Output of a DFT surrogate for possibly hypothetical materials.

crystal & symmetry & case & method & remark & result \\
\hline
V-terminated aluminium diboride-type VB$_{2}$(0001)/Fe(110) interface & - & - & ML-r²SCAN+rVV10 & this method failed a lab check & work of separation 5.3 J m-2 \\
amorphous Ge$_{0.38}$Se$_{0.32}$As$_{0.11}$Te$_{0.1}$Si$_{0.09}$ & - & - & ML-HSE & a learned potential made the glass & predicted energy gap excluding band tails 1.7 eV \\
amorphous Ti49Co51 & - & - & ML-r²SCAN & a learned potential made the glass; the modulus is about 15% above a fully relaxed glass's & elastic modulus 127 GPa \\
Bi & I41/amd & dilute Au solute & ML-r²SCAN & - & heat of solution ΔH$_{sol}$ from the pure element 0.4 eV \\
LaCuZrN$_{2}$ & P$\bar{1}$, No. 2 & - & ML-PBEsol + SOC & - & resistivity ρ at 300 K 54 micro-ohm cm \\
GeMo$_{2}$O$_{8}$ & Pmn2$_{1}$, No. 31 & neutral vacant oxygen site, O-rich & ML-r²SCAN & - & formation enthalpy 3.0 eV \\
SrAg$_{2}$SiS$_{4}$ & I222, No. 23 & substitutional fluorine on the sulfur site, in the growth that favours it most & ML-r²SCAN with HSE06 band edges & further charges may be stable & defect formation energy at mid-gap 1.8 eV \\
Mo$_{3}$Ga(100) deposited on tetragonal HfO$_{2}$(001), coincidence cell 2 & - & - & ML-r²SCAN+rVV10 with HSE06 band edges & this method failed a lab check & n-type SBH 1.7 eV \\
a-SiO$_{2}$/a-HfO$_{2}$ interface with Mg–In oxide interlayer (cation ratio 50:50) & - & - & ML-r²SCAN & a learned potential made the glass; this method failed a lab check; the HfO2 is largely crystalline & V$_{t}$ shift -0.26 V \\
BaO-terminated cubic perovskite-type BaTiO$_{3}$(001)/In(101) interface & - & - & ML-r²SCAN+rVV10 with HSE06 band edges & - & n-type SBH 0.8 eV \\
La$_{2}$SiO$_{5}$(100)/AgInSe$_{2}$(101) junction & - & - & ML-r²SCAN+rVV10 & this method failed a lab check & work of separation 0.7 J m-2 \\
interface of Si$_{0.78125}$Ge$_{0.125}$Sn$_{0.09375}$ with SiGe (Ge fraction 0.21875) grown on Si$_{0.75}$Ge$_{0.25}$(110) & - & - & ML-HSE06 + SOC & this method failed a lab check & conduction band step from Si$_{0.78125}$Ge$_{0.125}$Sn$_{0.09375}$ to Si$_{0.78125}$Ge$_{0.21875}$ 0.1 eV \\
Ag$_{3}$MnP$_{2}$O$_{8}$ & C2/c, No. 15 & - & ML-r²SCAN+U & - & average electron effective mass 7 m₀ \\
CrRuIr$_{6}$ & P4/mmm, No. 123 & - & ML-HSE & - & predicted band gap 0.0 eV \\
interface of GaAsSb (Sb fraction 0.9375) with MgSeTe (Te fraction 0.625) grown on In$_{0.82}$Al$_{0.18}$As(001) & - & - & ML-HSE06 + SOC & this method failed a lab check & conduction band step from GaAs$_{0.0625}$Sb$_{0.9375}$ to MgSe$_{0.375}$Te$_{0.625}$ 0.5 eV \\
Cu$_{3}$AsO$_{4}$(110) slab & I$\bar{4}$2m, No. 121 & - & ML-r²SCAN & - & work function φ 5.2 eV \\
B$_2$CoCuN$_3$O$_4$Rb$_2$ & Cmce & - & ML-r²SCAN+U & - & hole eff. mass 4 m₀ \\
ZnWO$_{3}$F$_{2}$ & Cmcm, No. 63 & substitutional vanadium on the zinc site, in the growth that favours it most & ML-r²SCAN with HSE06 band edges & further charges may be stable & defect formation energy at mid-gap -1.4 eV \\
BaAg$_{2}$Se$_{2}$ & P$\bar{3}$m1, No. 164 & - & ML-r²SCAN+rVV10 & - & hole eff. mass 0.7 m₀ \\
TaPt3 on Ge(110) & - & - & ML-r²SCAN with HSE06 band edges & this method failed a lab check & n-type SBH 0.6 eV \\
Sr$_{2}$Ta$_{2}$O$_{7}$(010)/ScPdSb(110), coincidence cell 2 & - & - & ML-r²SCAN+rVV10 with HSE06 band edges & - & valence band step from ScPdSb to Sr$_{2}$Ta$_{2}$O$_{7}$ -4.4 eV \\
Sc-terminated aluminium diboride-type ScB$_{2}$(11$\bar{2}$1)/Pt(111) interface & - & - & ML-r²SCAN+rVV10 & this method failed a lab check & work of separation 4.0 J m-2 \\
ScAl3O6 & Pna21 & (100) surface & ML-r²SCAN+U+rVV10 & - & surface energy 1.9 J m-2 \\
La$_{8}$Al$_{2}$S & C2/m, No. 12 & - & ML-r²SCAN & - & elastic shear modulus 17 GPa \\